Machine-learning estimates for real and hypothetical materials (not calculations)

[ML-r²SCAN] Mg8SrY3 (P3m1, No. 156): interband ε2 (3 eV) = 8.7
[ML-r2SCAN+rVV10] Sr2AuGaAl (P21/m): interband ε2 (3 eV) = 8.7
[ML-r²SCAN] ordered MgIn0.2Ga0.8 (P4/mmm, No. 123): interband ε2 (3 eV) = 12.0
[ML-r²SCAN] LaYPt2P4 (P4mm): interband ε2 (3 eV) = 11.6